Surrogate-model predictions

monoclinic HfO2, Sn substituting for Hf and a single H interstitial on neighbouring sites | ML-predicted HSE06 | binding energy (positive if they attract) (Sn_Hf(0) + H_i(-1) → Sn_Hf–H_i(-1)): 0.41 eV
4H-SiC, single In atom replacing C next to O on the Si sublattice | ML-estimated HSE06 (remark: shallow levels aren't counted) | transition level for +2/+1 relative to the VBM: 0.42 eV
BN, Re_i [0], hexagonal | ML-predicted r2SCAN | migration energy: 0.56 eV
monoclinic ZrO2 (P21/c), complex of Ga in place of one O atom and a Sr_Zr substitution | ML-HSE06 | binding energy (positive if they attract) (Fermi level at the conduction band's bottom): -0.59 eV
2H-MoS2 (P63/mmc), Sb at a site normally held by Mo directly beside substitutional P on the S site | surrogate HSE06 | binding energy (positive if they attract) (between neutral defects): 0.15 eV
theta-Al2O3 (C2/m), Al_O-F_i pair | surrogate HSE06 | binding energy at E_F = the valence band's top: 1.7 eV
alpha-quartz GeO2, single Cd atom replacing Ge paired with the F interstitial at nearest-neighbour distance | estimated HSE06 | binding energy (positive if they attract) (between neutral defects): 1.01 eV
HfZrO4 (Pc), nearest-neighbour configuration of a single C atom replacing O and the F_i defect, an ordered alloy | estimated HSE06 | energy lowering upon pairing, C_O(+4) + F_i(-1) → C_O–F_i(+3): 1.91 eV